Predictions of a model fitted to DFT for real and hypothetical materials

Calculations on the (010) surface plane of CsErS<sub>4</sub>Si (No. 19) with ML-r²SCAN+rVV10 yield an offset of occupied surface levels above the VB edge of 0.526 eV.

With ML-r2SCAN, we obtain for CaNiRuP$_{2}$ (I$\bar{4}$m2, tetragonal) an Im ε<sub>inter</sub> at ħω = 5 eV of 7.47.

Calculations on NiAuSe2 (P63/mmc) with ML-r2SCAN yield a √⟨v_F²⟩ of 4.01 ×10⁵ m/s.

Calculations on Ag<sub>3</sub>CsHo<sub>2</sub>Te<sub>5</sub> (No. 63) with ML-r²SCAN+rVV10 shifted to the HSE06 gap yield a long-wavelength birefringence of 0.118.